Surrogate-model predictions

α-quartz SiO2 in P3221, Y on Si's site next to interstitial K by ML-estimated HSE06 (remark: shallow levels aren't counted) → ε(0/-2) above the valence band maximum 7.31 eV
ceria (CeO2) in Fm-3m, Cr_i-Cr_i complex by ML-estimated HSE06 (remark: shallow levels aren't counted) → +4/+3 ionization level above the VBM 2.21 eV
monoclinic ZrO2, first-neighbour pair formed by Mo substituting for Zr and N occupying one O site by ML-HSE06 (remark: shallow levels aren't counted) → thermodynamic +7/+6 level above the valence band 0.54 eV
diamond cubic Si, Ta_Si-Te_Si pair by estimated HSE06 (remark: shallow levels aren't counted) → energy of the +1/0 transition above the valence band top 0.99 eV
germanium, Ni atom at an interstitial site beside a Ge vacancy by surrogate HSE06 (remark: shallow levels aren't counted) → transition level above valence band (0/-1) 0.14 eV
2H-MoS2 in P63/mmc, Cu_Mo-V_S pair by ML-HSE06 (remark: shallow levels aren't counted) → energy of the 0/-1 transition above the valence band top 0.3 eV
α-Al2O3, substitutional Si on the Al site with the Te-on-O substitution as its nearest neighbour by estimated HSE06 (remark: shallow levels aren't counted) → transition level above valence band (+5/+4) 0.27 eV
cuprite (Cu2O), 1NN complex of W at a site normally held by Cu with a single O vacancy by ML-predicted HSE06 (remark: shallow levels aren't counted) → transition level above valence band (0/-1) 1.87 eV